# Values estimated by a neural network for known or invented materials

LiBaCeTe₃ [Cmcm] by ML-r2SCAN+rVV10 shifted to the HSE06 gap => birefringence at 589 nm 0.07
Cs₂MgO₂ [Ibam] by ML-r2SCAN shifted to the HSE06 gap => birefringence at 589 nm 0.05
Ca₃Fe₄O₉ [R3] by ML-r2SCAN shifted to the HSE06 gap => birefringence at 589 nm 0.06
Si₆H₁₀Br₄CuN₈ [P2₁/c] by ML-r2SCAN+rVV10 shifted to the HSE06 gap => birefringence at 589 nm 0.06
Li₂VBr₂Cl₂ [Cmcm] by ML-r2SCAN+U+rVV10 shifted to the HSE06 gap => birefringence at 589 nm 0.05
Na₂B₄O₇ [P-1] by ML-r2SCAN shifted to the HSE06 gap => birefringence at 589 nm 0.05
C₁₈H₂₂Cl₄Br₆O₄Zr [P-1] by ML-r2SCAN+rVV10 shifted to the HSE06 gap => birefringence at 589 nm 0.17
Cs₆Na₂SrCa₃Sn₄O₁₆ [R3c] by ML-r2SCAN shifted to the HSE06 gap => birefringence at 589 nm 0.015
Ni₇FeO₈ [I4/mmm] by ML-r2SCAN+U shifted to the HSE06 gap => birefringence at 589 nm 0.022
Cs₂Li₂ThTe₄ [C2/m] by ML-r2SCAN+rVV10 shifted to the HSE06 gap => birefringence at 589 nm 0.20
K₂Cd₂SeO₆ [C2/m] by ML-r2SCAN shifted to the HSE06 gap => birefringence at 589 nm 0.09
HgAl₂SiSb₄ [C2/c] by ML-r2SCAN shifted to the HSE06 gap => birefringence at 589 nm 0.25
P₈H₈N₂S [P-1] by ML-r2SCAN+rVV10 shifted to the HSE06 gap => birefringence at 589 nm 0.3
Co2FeO3 [Cmc21] by an ML model of an independent-particle absorption spectrum (r2SCAN, shifted to HSE06's gap) => birefringence at 589 nm 0.12
La6TcO12 [R-3] by ML-r2SCAN shifted to the HSE06 gap => birefringence at 589 nm 0.08
KRb₂La₂CeBr₁₃ [P6₃mc] by ML-r2SCAN+rVV10 shifted to the HSE06 gap => birefringence at 589 nm 0.025
CsNaSiSe₃ [Cmcm] by ML-r2SCAN+rVV10 shifted to the HSE06 gap => birefringence at 589 nm 0.16
NaFePS3 [P21/m] by ML-r2SCAN shifted to the HSE06 gap => birefringence at 589 nm 0.4
Ca₅Nd₇Al₁₆Cr₂Si₂O₄₈ [P1] by ML-r2SCAN+U shifted to the HSE06 gap => birefringence at 589 nm 0.25
ThMoO₄ [P4/nbm] by ML-r2SCAN+U shifted to the HSE06 gap => birefringence at 589 nm 0.11
Nb₂O₅ [Cmcm] by ML-r2SCAN shifted to the HSE06 gap => birefringence at 589 nm 0.11
MnGa2Se2S2 [P1] by ML-r2SCAN shifted to the HSE06 gap => birefringence at 589 nm 0.04
Sr₂SbF [Cmce] by ML-r2SCAN+rVV10 shifted to the HSE06 gap => birefringence at 589 nm 0.6
Ga(O₂)F [C222₁] by ML-r2SCAN shifted to the HSE06 gap => birefringence at 589 nm 0.14